Surrogate-model predictions for real and hypothetical materials

Crystal; Functional; Density (d) [g/cm³]
amorphous Ga11Ge7Si6Te76; an ML model of a learned potential; 5.2
a-Si₀.₈₉La₀.₁₁O₁.₂₂₈N₀.₄₇₈; an ML model of a learned potential; 3.0
a-Sb₁₆Se₈₄; an ML model of a learned potential; 4.6
a-Ge₁₃Sb₂₆Se₅₄S₇; an ML model of a learned potential; 4.7
amorphous Si71Y25Ta4 oxide; an ML model of a learned potential; 3.2
a-La₀.₆₉Y₀.₃₁O₁.₀₃₆N₀.₃₀₉; an ML model of a learned potential; 5.4
a-Si₀.₄₇Sr₀.₄₁Al₀.₁₂O₀.₈₁₃N₀.₄₇₈; an ML model of a learned potential; 3.6
a-Ge₁₄As₃₅Se₄₀S₁₁; an ML model of a learned potential; 4.0
a-Si₀.₇₅Y₀.₂₁Al₀.₀₄O₁.₅₅₇N₀.₂₁₂; an ML model of a learned potential; 3.0
amorphous Ta46Al36As18 oxide; an ML model of a learned potential; 5.1
a-Si₀.₄₉Al₀.₄₆La₀.₀₅O₁.₁₄₃N₀.₄₀₂; an ML model of a learned potential; 3.0
amorphous Al52Mg25Ta14As9 oxide; an ML model of a learned potential; 4.0